# Predictions of a model fitted to DFT for materials that may not exist

crystal & functional & remark & electron barrier [eV] \\
\hline
Fm-3m Ag(100) on P-3m1 MgI2(0001) & ML-r2SCAN+rVV10 with HSE06 band edges & this method failed a lab check & 0.88 \\
Co$_{2}$MnSi(111)/WO$_{3}$(001) Schottky contact, lattice match 2 & ML-r2SCAN+rVV10 with HSE06 band edges & this method failed a lab check & -0.75 \\
LiPd(10-10)/AgAlTe$_{2}$(110) Schottky contact, lattice match 2 & ML-r2SCAN+rVV10 with HSE06 band edges & this method failed a lab check & 1.01 \\
P63/mmc V2AlC(0001) on R-3c GaBO3(10-14) & ML-r2SCAN+rVV10 with HSE06 band edges & this method failed a lab check & 1.69 \\
Mo$_{3}$Te$_{4}$(10-11)/CdF$_{2}$(110) Schottky contact, lattice match 2 & ML-r2SCAN+rVV10 with HSE06 band edges & this method failed a lab check & 1.13 \\
Pt(111)/ZnGa$_{2}$Te$_{4}$(100) Schottky contact & ML-r2SCAN+rVV10 with HSE06 band edges & this method failed a lab check & 1.25 \\
Lu(10-10)/CuAlS$_{2}$(101) Schottky contact & ML-r2SCAN+rVV10 with HSE06 band edges & this method failed a lab check & 1.16 \\
Ti(10-11)/MoO$_{3}$(100) Schottky contact & ML-r2SCAN+rVV10 with HSE06 band edges & this method failed a lab check & 0.11 \\
I4/m Zr5Te4(110) on R-3m Bi2Te3(0001) & ML-r2SCAN+rVV10 with HSE06 band edges & this method failed a lab check & -0.83 \\
AuSn$_{4}$(010)/FeSe$_{2}$(010) Schottky contact & ML-r2SCAN+rVV10 with HSE06 band edges & this method failed a lab check & 1.34 \\
In(110)/Ba$_{2}$ZrO$_{4}$(001) Schottky contact & ML-r2SCAN+rVV10 with HSE06 band edges & this method failed a lab check & 1.29 \\
VN(100)/BaO(100) Schottky contact & ML-r2SCAN+rVV10 with HSE06 band edges & this method failed a lab check & 0.54 \\
Ir(100)/Cu$_{2}$GeS$_{3}$(010) Schottky contact, lattice match 2 & ML-r2SCAN+rVV10 with HSE06 band edges & this method failed a lab check & 0.29 \\
CoGa(110)/Bi$_{2}$O$_{2}$Se(101) Schottky contact & ML-r2SCAN+rVV10 with HSE06 band edges & this method failed a lab check & -0.25 \\
Nb$_{3}$Sn(100)/Gd$_{2}$O$_{3}$(110) Schottky contact & ML-r2SCAN+rVV10 with HSE06 band edges & this method failed a lab check; 4f levels left out & 1.24 \\
Ti$_{5}$Al$_{2}$C$_{3}$(0001)/SrBi$_{2}$Ta$_{2}$O$_{9}$(100) Schottky contact & ML-r2SCAN+rVV10 with HSE06 band edges & this method failed a lab check & 0.95 \\